In(101)/KBr(110) (rock salt structure) by ML-r2SCAN+rVV10 with HSE06 band edges => Ec − EF at the interface 2.18 eV
amorphous Si69Al16Ta15 oxynitride with 31% N by ML-r2SCAN+rVV10 (remark: a learned potential made the glass) => dens. 3.72 g cm⁻³
Ge12Sb10Te78 glass by ML-r2SCAN+D3 (remark: a learned potential made the glass) => estimated band gap excluding tail states 0.90 eV
Zn3Ta on amorphous SiO2 by ML-r2SCAN meta-GGA (remark: a learned potential made the glass; this method failed a lab check) => eWF 4.04 eV
monoclinic Ag2Ga2TeSe3 in C2, substitutional Mg on the Ga site by ML-r2SCAN+rVV10 with HSE06 band edges (remark: further charges may be stable) => ε(-/0) − Ev 0.02 eV
triclinic strontium zinc cadmium selenide Sr2Zn5CdSe8 in P-1, (213) slab by ML-r2SCAN+rVV10 => surface energy σ 0.55 J m-2
trigonal CsOs(AsO4)2 in P-3 by ML-r2SCAN meta-GGA => hole effective mass 7.0 m₀
orthorhombic barium bismuth oxide Ba3Bi2O in Pbam, Bi monovacancy by ML-DD-RSH-CAM (remark: further charges may be stable) => ε(0/+) − Ev 0.67 eV